ML estimates for possibly hypothetical materials:

[ML-r2SCAN+rVV10] C11H14O4 (001) (P2_1): surface energy γ = 0.1 J/m²
[ML-r2SCAN+U+rVV10] ScCrI6 (P-31m): m_h* = 1.3 m_e
[ML-r²SCAN] Pd2Au3 (C2/m), (010) surface: surface energy γ = 1.3 J/m²
[ML-r2SCAN+rVV10] Zr5Ge3Te (Cmcm), (023) surface: surface energy γ = 1.6 J/m²
[ML-r²SCAN] a-Al2O3–crystalline PtW interface (remark: a learned potential made the glass; this method failed a lab check): effective work function of the metal on the dielectric = 4.9 eV
[ML-r²SCAN] c-BN(110) covered by ZrN: interface energy = 3.7 J/m²
[ML-r2SCAN+rVV10 with HSE06 band edges] Cu2ZnSiTe4(001)/ZrSiO4(100) junction: VBO (Cu2ZnSiTe4 relative to ZrSiO4) = 4.7 eV
[ML-r2SCAN+rVV10 with HSE06 band edges] Na2In2SeS3 (C2), indium vacancy (remark: further charges may be stable): (0/-) level relative to the valence band maximum = 1.4 eV